| crystal | symmetry | method | ferromagnetic stabilization energy relative to the lowest competing magnetic order [meV per magnetic atom] |
|---|---|---|---|
| ZrMoO4 | I41/amd | ML-r2SCAN+U | 2 |
| Y2Ni3Al9 | C2/c | ML-DFT-r2SCAN | 0 |
| Cu3NbO4 | I-42m, #121 | ML-r2SCAN+U | -1 |
| Mg2MnMoN4 | C2 | ML-DFT-r2SCAN | -89 |